# Estimates from a network trained on simulations for known or invented materials (not simulated directly)

compound	method	remark	n-type SBH [eV]
WGe$_{2}$/Si(111) metal-semiconductor junction, with H segregated at the interface	ML-r2SCAN with HSE06 band edges	this method failed a lab check	0.55